Estimates, from a fitted model

For each compound: ML-estimated energy gap [electron-volts]; ML-estimated nanoindentation hardness [GPa]; ML-estimated isotropic shear modulus [gigapascals]; ML-estimated bulk modulus K [gigapascals]; ML-estimated thermal conductivity [W m⁻¹ K⁻¹]
SnTeS4 | 1.61 1.34 17.8 27.6 1.36
Mg0.5Mn0.5SiN2 | 3.76 14.6 100 180 12.0
In5SiP3Te | 1.22 3.78 27.9 61 2.51
P2S5 | 3.08 0.89 8.5 10.4 3.58
Tl2MgSn0.53Si0.47S4 | 2.28 1.18 13.2 27.4 0.52
SmClSe0.7O0.3 [P4/nmm] | 2.55 2.66 30.0 64 1.50
EuB2Te4 [Imma] | 1.21 2.45 15.5 27.7 1.99
LiZn0.06Mg0.94Bi | 0.39 2.17 23.8 35.9 3.91